Compound & Space group & Case & Method & Remark & Result \\
\hline
P42/mnm RuO2(100) on P3121 IrGe4(10-11) & - & - & ML-r2SCAN+rVV10 & this method failed a lab check & interfacial work of separation 1.83 J/m^2 \\
In (indium) & I4/mmm & isolated Ag impurity & ML-DFT-r2SCAN & - & heat of solution ΔH_sol from the pure element 0.30 eV \\
AuSc/Al2O3 interface, interfacial oxygen 4.5 nm⁻² & - & - & ML-DFT-r2SCAN & a learned potential made the glass; this method failed a lab check & metal gate effective work function 3.82 eV \\
ScAu2Sb & Fm-3m & Au_i diffusion, path: the easiest & ML-r2SCAN on a learned potential's paths & - & activation barrier for hopping 0.10 eV \\
RuPt4(02-21) surface & R-3m & - & ML-RPBE & - & ΔE_CH3* (RPBE) 0.66 eV \\
Be15FeS16(111) surface & I-43m & from the bulk band edges & ML-r2SCAN+rVV10 & - & VBM depth below vacuum 5.65 eV \\
Au2GaSi2 & Pmm2 & - & ML-DFT-r2SCAN & - & ωp 5.57 eV \\
film of orthorhombic ZrGe2(021) on hexagonal LiO(10-10) & - & - & ML-r2SCAN+rVV10 & this method failed a lab check & interfacial work of separation 1.66 J/m^2 \\